MoS₂ monolayer in contact with IrO₂(110) was studied in ML-r²SCAN+rVV10, where its unrelaxed work of separation equals 0.54 J/m².
BiOBr monolayer in contact with Sn(100) was studied in ML-r²SCAN+rVV10, where its unrelaxed work of separation equals 0.28 J/m².
ZrS₃ monolayer in contact with NbSe₂ was studied in ML-r²SCAN+rVV10, where its unrelaxed work of separation equals 0.27 J/m².
Within ML-r²SCAN+rVV10, ZrNCl monolayer in contact with Ag(110) is found to have a unrelaxed work of separation of 0.47 J/m².
Within ML-r²SCAN+rVV10, arsenene monolayer in contact with PdBi₂ is found to have a unrelaxed work of separation of 0.32 J/m².
Within ML-r²SCAN+rVV10, ZrSe₂ monolayer in contact with TaC(100) is found to have a unrelaxed work of separation of 1.03 J/m².
monolayer WSe2 on VS2 was studied in ML-r²SCAN+rVV10, where its unrelaxed work of separation equals 0.35 J/m².
α-In₂Se₃ monolayer (tetrahedral In down) in contact with Mg(0001) was studied in ML-r²SCAN+rVV10, where its unrelaxed work of separation equals 1.00 J/m².
monolayer ZrS2 on RuAl(110) was studied in ML-r²SCAN+rVV10, where its unrelaxed work of separation equals 1.99 J/m².
MoSe₂ monolayer in contact with CoSi₂(111) was studied in ML-r²SCAN+rVV10, where its unrelaxed work of separation equals 0.40 J/m².
Within ML-r²SCAN+rVV10, MoSe₂ monolayer in contact with ZrTe₂ is found to have a unrelaxed work of separation of 0.27 J/m².
SnS₂ monolayer in contact with ZrC(100) was studied in ML-r²SCAN+rVV10, where its unrelaxed work of separation equals 0.92 J/m².